Surrogate-model predictions

Formula & Method & Remark & Work of separation [J/m^2] \\
\hline
Cr3C(010) with a CoGa(110) overlayer & ML-estimated r2SCAN+rVV10 & - & 4.68 \\
CaO2(001) with a BaSnO3(110) overlayer & ML-estimated r2SCAN+rVV10 & - & 0.79 \\
P4/mmm NbRu(101) on P-3m1 PtSe2(0001) & ML-estimated r2SCAN+rVV10 & - & 2.03 \\
ScB2(10-11) with a TmAu(110) overlayer & ML-estimated r2SCAN+rVV10 & - & 2.52 \\
Er(10-10) with a TiSi2(111) [Fddd] overlayer & ML-estimated r2SCAN+rVV10 & - & 3.15 \\
KLaO2(10-14) with a LaCd(110) overlayer & ML-estimated r2SCAN+rVV10 & this method failed a lab check: work of separation & 0.84 \\
Ca(100) with a bcc W(111) overlayer & ML-estimated r2SCAN+rVV10 & - & 2.53 \\
YB2(10-11) with a Nb3Si2(100) overlayer & ML-estimated r2SCAN+rVV10 & - & 3.21 \\
Ir(111)/Zr-terminated Zr2SnC(0001) (211 MAX type) stack & ML-estimated r2SCAN+rVV10 & this method has passed no lab check, and failed one on pairs that react & 5.63 \\
Zr(0001)/NaTaO3(120) (orthorhombic perovskite type) stack & ML-estimated r2SCAN+rVV10 & this method failed a lab check: a work of adhesion's change between two substrates & 2.27 \\
Ce(001)/HfO2(101) (tetragonal zirconia structure) stack & ML-estimated r2SCAN+rVV10 & this method failed a lab check: a work of adhesion's change between two substrates & 1.91 \\
CaF2(110) with a PrHg(110) overlayer & ML-estimated r2SCAN+rVV10 & this method failed a lab check: work of separation & 1.1 \\
TiSi2(001) [Fddd] with a SrHg(100) overlayer & ML-estimated r2SCAN+rVV10 & - & 1.61 \\
Pd3S(111) with an Ir(111) overlayer & ML-estimated r2SCAN+rVV10 & - & 3.54 \\
Cr3C(010) with a Ta3B2(111) overlayer & ML-estimated r2SCAN+rVV10 & - & 6.86 \\
Si3Ge(110) [diamond structure (100)] with a MnSb(10-10) overlayer & ML-estimated r2SCAN+rVV10 & this method failed a lab check: work of separation & 1.73 \\
Fm-3m RbF(100) on R-3m RbLaS2(10-14) & ML-estimated r2SCAN+rVV10 & - & 0.42 \\
I41/amd Sn(101) on P42/nmc HgI2(001) & ML-estimated r2SCAN+rVV10 & this method failed a lab check: work of separation & 0.3 \\
NaCl(100) with a Cu(100) overlayer & ML-estimated r2SCAN+rVV10 & this method failed a lab check: work of separation & 0.39 \\
NbTe4(111) with a LaPt2(111) overlayer & ML-estimated r2SCAN+rVV10 & - & 2.47 \\
Cd(0001)/LaPO4(010) (monazite type) stack & ML-estimated r2SCAN+rVV10 & this method failed a lab check: a work of adhesion's change between two substrates & 0.35 \\
LiZn(100) with a Pa(101) overlayer & ML-estimated r2SCAN+rVV10 & - & 2.77 \\
BaCu2O2(001) with a TaS2(0001) overlayer & ML-estimated r2SCAN+rVV10 & this method failed a lab check: work of separation & 1.09 \\
Fm-3m Au(100) on I-4 Ni3P(100) & ML-estimated r2SCAN+rVV10 & - & 2.6 \\